LuNbS2 (P4/mmm) by ML-HSE06 hybrid DFT => predicted energy band gap 0.00 eV
Ca3Al2O6 (P4/mbm) by an ML model of an optimally tuned hybrid with spin-orbit coupling => predicted energy band gap 5.59 eV